ML-r2SCAN meta-GGA predicts that SrIn4 in I4/mmm has an electron-phonon resistivity at 300 K of 27 μΩ cm.
ML-r2SCAN meta-GGA gives Zr2NbC3 in C2/m an electron-phonon resistivity at 300 K of 22 μΩ cm.
ML-DFT (PBEsol) gives Pb9Hf in Cmmm an electron-phonon resistivity at 300 K of 48 μΩ cm.
ML-PBEsol + SOC gives KRuSn in P-62m an electron-phonon resistivity at 300 K of 78 μΩ cm.